Estimates, from a fitted model

# ML-estimated mean atomic volume [Å³]; ML-estimated thermal conductivity [W m⁻¹ K⁻¹]; ML-estimated elastic modulus [gigapascals]; ML-estimated bulk modulus [GPa]
MnNaGe2S6 = 22 1.5 38.9 31.3
Fe3NaRb2F12 = 14.9 2.1 58 44.4
Hg3HfSe2Br6 (P2_1/c) = 30 0.36 21.9 18.3
SbP2 = 22 6.9 68 38.8
Pd2Te5 = 25 19 71 63
TiAlH14C5O3 = 9.6 3.2 21.0 12.3
Yb4Na5Si4O16F = 12.3 3.4 145 109
SrH7C6I2NO = 15.0 1.5 14.5 12.5
FeGa2 = 13.7 3.2 160 125
Ru5Ti4F = 13.8 24 252 227
CuK9N2C5O5 = 20 1.4 29.1 24.9
NiH4Li4O6 = 7.9 2.8 95 53
MnGd (Pm-3m) = 23 8 74 50
Nd1.9Ce0.1CuO4 = 13.3 3.8 182 139
TlH2In4N4 = 15.3 5.1 88 69
PrHg2S2BrO9 = 15.1 1.1 60 63
SnCs3Br5 = 42 0.31 15.2 10.8
MnY3Sb5 = 25 6.9 79 69
IrCeBa2O6 = 15.0 2.6 129 147
Li2C3SN3F3 (P2_1/c) = 13.6 2.3 20.2 15.4
Mo3Hf3RbCl4 (P31c) = 22 2.5 81 58
Fe5Sr5O13 = 13.2 5.4 153 131
NaC2O3N1.92P0.08H3 = 10.2 2.0 29.3 20.9
SiH8Ni4Br4O2 = 14.1 1.7 31.4 22.2